At the ML-r²SCAN level, LiSr$_3$TaO$_6$ in R$\bar{3}$c (at 300 K) shows an isotopically pure lattice thermal conductivity of 1.82 W/(m K). At the ML-r²SCAN level, Mg2ZnMoN4 in I-42m (at 300 K) shows an isotopically pure lattice thermal conductivity of 35 W/(m K). According to ML-r2SCAN+U, BaCoAs$_2$O$_8$ in P$\bar{3}$ (at 300 K) has an isotopically pure lattice thermal conductivity of 3.02 W/(m K). At the ML-r2SCAN+rVV10 level, Si$_5$Te$_3$Se$_2$O$_{25}$ in Fddd (at 300 K) shows an isotopically pure lattice thermal conductivity of 3.16 W/(m K).